Estimates from a network trained on simulations for real and hypothetical materials (not calculations)

Calculations on monoclinic CdInAlGeN4 (Pc, #7) with ML-r2SCAN+rVV10 yield a hole mass of 1.49 m_e. Calculations on orthorhombic K3Zn3WS4ClO3 (Pca21, #29) with ML-r2SCAN+rVV10 yield a hole mass of 2.39 m_e. With ML-DFT (r2SCAN), we obtain for monoclinic Zn2O(TeO4) (C2/c, #15) a hole mass of 2.51 m_e. With ML-DFT (r2SCAN), we obtain for Ca4Be3Si3O12Se (P-43n) a hole mass of 15.6 m_e. With ML-r2SCAN+U, we obtain for triclinic SrCaCrInO4 (P-1, #2) a hole mass of 1.78 m_e. Calculations on monoclinic AgPS3 (C2/c, #15) with ML-DFT (r2SCAN) yield a hole mass of 1.84 m_e. Calculations on monoclinic Na4Ti4OI12 (Cm, #8) with ML-r2SCAN+U+rVV10 yield a hole mass of 5.9 m_e. With ML-HSE06 with spin-orbit coupling where it matters, averaged at 300 K, over all directions, we obtain for Ag2RaSnTe3S (Cm) a mean hole mass in HSE06 of 0.38 mₑ.